Values estimated by a neural network for real and hypothetical materials (not first-principles results):

junction between AlGaSb (93.75% Al) and Al0.6875Ga0.3125As0.5Sb0.5 grown on InP(001) by ML-HSE06 with spin–orbit coupling (remark: this method failed a lab check) → Ev(Al0.9375Ga0.0625Sb) - Ev(Al0.6875Ga0.3125As0.5Sb0.5) 0.4 eV
junction between AlP and InGaAs (25% In) grown on GaAs(001) by ML-HSE06 with spin–orbit coupling (remark: this method failed a lab check) → Ev(AlP) - Ev(In0.25Ga0.75As) -1.0 eV
Al0.75Ga0.25P/GaP on AlAs0.75Sb0.25(001) by ML-HSE06 with spin–orbit coupling (remark: this method failed a lab check) → Ev(Al0.75Ga0.25P) - Ev(GaP) -0.4 eV
junction between Al0.875Ga0.125As0.5Sb0.5 and In0.4375Al0.5625As0.625P0.375 grown on GaAs(001) by ML-HSE06 with spin–orbit coupling (remark: this method failed a lab check) → Ev(Al0.875Ga0.125As0.5Sb0.5) - Ev(In0.4375Al0.5625As0.625P0.375) 0.6 eV
junction between Al0.0625Ga0.9375As0.0625Sb0.9375 and CdSe grown on ZnTe(001) by ML-HSE06 with spin–orbit coupling (remark: this method failed a lab check) → Ev(Al0.0625Ga0.9375As0.0625Sb0.9375) - Ev(CdSe) 1.4 eV
In0.5Ga0.5P/Al0.3125Ga0.6875As on Ge(110) by ML-HSE06 with spin–orbit coupling (remark: this method failed a lab check) → Ev(In0.5Ga0.5P) - Ev(Al0.3125Ga0.6875As) -0.3 eV
junction between Hg0.3125Mg0.6875Se0.9375Te0.0625 and In0.6875Ga0.3125As0.5625Sb0.4375 grown on InP(001) by ML-HSE06 with spin–orbit coupling (remark: this method failed a lab check) → Ev(Hg0.3125Mg0.6875Se0.9375Te0.0625) - Ev(In0.6875Ga0.3125As0.5625Sb0.4375) -1.4 eV
junction between AlGaP (31.25% Al) and In0.25Al0.25Ga0.5As grown on In0.375Ga0.625P(001) by ML-HSE06 with spin–orbit coupling (remark: this method failed a lab check) → Ev(Al0.3125Ga0.6875P) - Ev(In0.25Al0.25Ga0.5As) -0.5 eV
junction between MgSTe (62.5% Te) and MgSTe (68.75% Te) grown on GaAs(001) by ML-HSE06 with spin–orbit coupling (remark: this method failed a lab check) → Ev(MgS0.375Te0.625) - Ev(MgS0.3125Te0.6875) -0.1 eV
junction between AlGaN (62.5% Al) and In0.25Al0.6875Ga0.0625N grown on AlN(0001) by ML-HSE06 with spin–orbit coupling (remark: this method failed a lab check) → Ev(Al0.625Ga0.375N) - Ev(In0.25Al0.6875Ga0.0625N) -0.4 eV
junction between Si and InGaAs (25% In) grown on Si(110) by ML-HSE06 with spin–orbit coupling (remark: this method failed a lab check) → Ev(Si) - Ev(In0.25Ga0.75As) -0.7 eV
junction between MgSTe (43.75% Te) and Zn0.1875Mg0.8125Se0.5Te0.5 grown on InP(110) by ML-HSE06 with spin–orbit coupling (remark: this method failed a lab check) → Ev(MgS0.5625Te0.4375) - Ev(Zn0.1875Mg0.8125Se0.5Te0.5) -0.2 eV
junction between Zn0.6875Cd0.3125S0.3125Se0.6875 and AlPSb (12.5% Sb) grown on AlAs0.5625P0.4375(001) by ML-HSE06 with spin–orbit coupling (remark: this method failed a lab check) → Ev(Zn0.6875Cd0.3125S0.3125Se0.6875) - Ev(AlP0.875Sb0.125) -0.5 eV
junction between AlAs and In0.125Al0.125Ga0.75As grown on InP(110) by ML-HSE06 with spin–orbit coupling (remark: this method failed a lab check) → Ev(AlAs) - Ev(In0.125Al0.125Ga0.75As) -0.5 eV
junction between ZnMgSe (75% Zn) and AlGaAs (56.25% Al) grown on GaAs(001) by ML-HSE06 with spin–orbit coupling (remark: this method failed a lab check) → Ev(Zn0.75Mg0.25Se) - Ev(Al0.5625Ga0.4375As) -0.9 eV
junction between SiGe (93.75% Ge) and Si0.03125Ge0.84375Sn0.125 grown on Ge(001) by ML-HSE06 with spin–orbit coupling (remark: this method failed a lab check) → Ev(Si0.0625Ge0.9375) - Ev(Si0.03125Ge0.84375Sn0.125) -0.3 eV